These notes report only estimates from a machine-learned model of what the named methods would give, not calculations or measurements. Some random noise has been added.

As for a W–Mo defect pair (W_Cu–Moᵢ) in cuprite Cu₂O, the pairing energy (positive = bound) for neutral defects with ML-HSE06 hybrid DFT comes out at 3.3 eV.
Going by ML-HSE06 hybrid DFT, the binding energy (positive if they attract) (between neutral defects) for the S–Cu complex (S_P–Cu_Ga) in zincblende GaP (F-43m) should be 2.3 eV.
This section concerns a silver dopant on a cerium site adjacent to an arsenic dopant on an oxygen site in ceria (CeO2), whose binding energy (> 0 is attractive) for neutral pair from neutral constituents in ML-HSE06 hybrid DFT is 3.4 eV.
Within the ML-HSE06 hybrid DFT approximation, the binding energy (positive if they attract) (between neutral defects) for F on O's site next to Si on O's site in alpha-quartz GeO2 (P3121) takes the value 2.7 eV.
Our ML-HSE06 hybrid DFT estimate of the pairing energy (neutral pair from neutral constituents, positive = bound) for an interstitial Fe atom complexed with S-site Te in tungstenite (WS₂) (P6₃/mmc) is 0.3 eV.
Entry for a nearest-neighbor Mn(i)–V(Hf) pair in HfZrO4 (hafnium zirconium oxide) (Pc, an ordered alloy): ML-HSE06 hybrid DFT binding energy (positive if they attract) (between neutral defects) = 9.7 eV.
Evaluating the complex binding energy for neutral defects (energy cost of separating the pair) for a defect pair of interstitial Na and a P vacancy in zinc-blende GaP (F-43m, no. 216) with ML-HSE06 hybrid DFT gives 1.9 eV.
For $\mathrm{Sb_{Al}}$-$\mathrm{Zn_{i}}$ in wurtzite AlN, the pairing energy (energy released on pairing) for neutral defects expected from ML-HSE06 hybrid DFT is about 0.6 eV.
Using ML-HSE06 hybrid DFT, we find that the association energy (neutral pair from neutral constituents, positive means attraction) for the phosphorus–rhenium complex (P_O–Re_La) in hexagonal La₂O₃ (P3̄m1) is 1.69 eV.
In ML-HSE06 hybrid DFT, the binding energy of the complex (positive means attraction) for neutral pair from neutral constituents associated with the sulfur-selenium pair (S(P)–Se(P)) in 3C-gallium phosphide is 0.6 eV.
In this work, the binding energy E_b (neutral defects, energy cost of separating the pair) for Sb on Sc's site next to Ta on Sc's site in cubic Sc2O3 (Ia-3) at the ML-HSE06 hybrid DFT level is about 1.1 eV.
For the binding energy of the complex (positive if bound) for neutral pair from neutral constituents of the complex formed by Pd at an interstitial site and B at an interstitial site in sinoite (disilicon dinitride oxide), ML-HSE06 hybrid DFT yields 2.91 eV.
In ML-HSE06 hybrid DFT, the binding energy (positive if they attract) (between neutral defects) associated with a pair made of a N-on-O substitution and a Te-on-O substitution (NO–TeO) in cubic Sc2O3 is about 1.2 eV.
